Machine-learning estimates, not calculations

rhombohedral ZnPtF6(01-12) deposited on pyroxene-type BiGaO3(100) by ML-r²SCAN+rVV10 → work per unit area to separate the interface into two free surfaces 0.67 J m⁻²
cubic TmAu(110) deposited on cubic SrCl2(110) by ML-r²SCAN+rVV10 (remark: this method failed a lab check: work of separation) → work per unit area to separate the interface into two free surfaces 0.97 J m⁻²
Al3Sc(111) on a Mo-ended Mo3Si(110) substrate by ML-r²SCAN+rVV10 (remark: this method has passed no lab check, and failed one on pairs that react) → reversible work per unit area to separate the interface into two free surfaces 3.84 J m⁻²
Pm-3n V3Ge(100) on P-62m Pt2Ge(10-11) by ML-r²SCAN+rVV10 → work per unit area to separate the interface into two free surfaces 4.4 J m⁻²
cubic SrF2(111) deposited on rhombohedral RbLuS2(0001) by ML-r²SCAN+rVV10 → work per unit area to separate the interface into two free surfaces 0.2 J m⁻²
Pnma Pd3B(001) on Im-3m K(110) by ML-r²SCAN+rVV10 → work per unit area to separate the interface into two free surfaces 1.47 J m⁻²
I41/amd WB(001) on Ima2 Ba2In2O5(100) by ML-r²SCAN+rVV10 (remark: this method failed a lab check: work of separation) → work per unit area to separate the interface into two free surfaces 2.25 J m⁻²
P-3m1 Ti2O(10-10) on P63/m Sr3GaN3(0001) by ML-r²SCAN+rVV10 (remark: this method failed a lab check: work of separation) → work per unit area to separate the interface into two free surfaces 3.11 J m⁻²
orthorhombic PtGe2(101) deposited on cubic CaS(100) by ML-r²SCAN+rVV10 (remark: this method failed a lab check: work of separation) → work per unit area to separate the interface into two free surfaces 0.74 J m⁻²
tetragonal Hf3Si2(100) deposited on cubic RuAl(111) by ML-r²SCAN+rVV10 → work per unit area to separate the interface into two free surfaces 5.3 J m⁻²
hexagonal Ti2AlC(0001) deposited on hexagonal WSe2(0001) by ML-r²SCAN+rVV10 (remark: this method failed a lab check: work of separation) → work per unit area to separate the interface into two free surfaces 1.71 J m⁻²
cubic Cu3Au(111) deposited on orthorhombic Ca2Sn(100) by ML-r²SCAN+rVV10 (remark: this method failed a lab check: work of separation) → work per unit area to separate the interface into two free surfaces 1.52 J m⁻²